Surrogate-model predictions

{"formula": "Fd-3m TiW(100) [bcc (100)] on Fm-3m PbSe(111)", "xc": "ML-r²SCAN+rVV10", "remark": "this method failed a lab check: work of separation", "work of separation [J/m2]": 2.5}
{"formula": "SrNiF6(10-10) [R-3m] covered by ZrS2(0001) [P-3m1]", "xc": "ML-r²SCAN+rVV10", "work of separation [J/m2]": 0.2}
{"formula": "Ag2SO4(001) [Fddd] covered by CaH2(001) [Pnma]", "xc": "ML-r²SCAN+rVV10", "work of separation [J/m2]": 1.4}
{"formula": "Pbam Bi2Al4O9(100) on Pnma SrSnO3(001)", "xc": "ML-r²SCAN+rVV10", "work of separation [J/m2]": 0.8}